The numbers that follow are not calculations or measurements: all are machine-learned estimates of what the specified method would give. Some random noise has been added.

Within the ML-HSE06 approximation, the complex binding energy (sum of the two neutral formation energies minus that of the neutral pair) for Na substituting for Si paired with interstitial Pd at nearest-neighbour distance in β-Si3N4 takes the value 4.9 eV.
The binding energy (cost of moving the two defects far apart, all species neutral) for the C_i defect and Re occupying one W site in adjacent positions in the WSe2 (P63/mmc) lattice, according to ML-HSE06, is about 0.7 eV.
For interstitial vanadium and a single Ta interstitial in adjacent positions in the polar orthorhombic HfO2 lattice, the pair stabilization energy (energy saved by combining two neutral defects into a neutral complex) expected from ML-HSE06 is 0.11 eV.
We report the ML-HSE06 defect-pair binding energy for a single Nb interstitial with Br occupying one As site as its nearest neighbour in In0.5Ga0.5As, with In and Ga in alternate (001) planes (the real alloy is mostly random) (remark: all defects neutral) as about 0.74 eV.
Note on Al at an interstitial site and one As atom in place of a host Si atom side by side in 3C-SiC (remark: all defects neutral): pair binding energy with ML-HSE06 is 0.3 eV.
What does ML-HSE06 give for the pairing energy (isolated neutral defects minus neutral pair, positive if bound) of P substituting for Se and the Si-on-Se substitution on neighbouring sites in monolayer MoSe2? 1.1 eV.
Within ML-HSE06, the binding energy (separated minus paired, all defects neutral) for the Mg-on-Ge substitution and Zr at a site normally held by Ge in adjacent positions in the Ge lattice comes to 2.0 eV.
Within the ML-HSE06 approximation, the defect-pair binding energy (all species neutral, positive for attraction) for hexagonal La2O3 containing a single H atom replacing O and Sb at a site normally held by La as nearest neighbours takes the value 3.30 eV.
Entry for a layer of In(101) on a substrate of TaN(110) (rock salt structure) with C at a coverage of 0.73 ML sandwiched between them (remark: this method has passed no lab check, and failed one on pairs that react): ML-r2SCAN+rVV10 work of separation (relaxed separated slabs minus the joined interface, per unit area, with the impurity on its preferred side) = 2.1 J/m².
[ML-r2SCAN] The segregation energy (energy change on moving the dopant from inside the semiconductor to its most stable interface site) for the Se-on-Ge substitution at the Ge(111) face beneath a layer of Zr3Si2 (U3Si2 type) (remark: an idealized interface) is -2.6 eV.
With exchange and correlation described by ML-r2SCAN, the work of separation for the W(110)-on-Nb2C(0001) (anti-CdI2 structure) interface carrying F at an areal density of 11.8 nm^-2 (remark: not checked against measurements) is 0.0 J/m².
The energy of segregation (dopant at the optimal interface site minus dopant in the semiconductor) for C occupying one Si site at the boundary between Si(001) and a film of amorphous Ta0.6Si0.4O2.3 (remark: an idealized interface; a learned potential made the glass), according to ML-r2SCAN, is -1.33 eV.
The ML-r2SCAN prediction for the solute segregation energy (energy with the dopant at its preferred interface site less that with it in the semiconductor) of one Sb atom in place of a host Si atom at the interface between Er and Si(001) (remark: an idealized interface) is -1.95 eV.
The ML-HSE06 value of the defect binding energy (pair and separate parts all uncharged, positive means bound) for one Ru atom in place of a host Si atom and the Cu_Ge substitutional defect on neighbouring sites in SiGe (F-43m) is 0.6 eV.
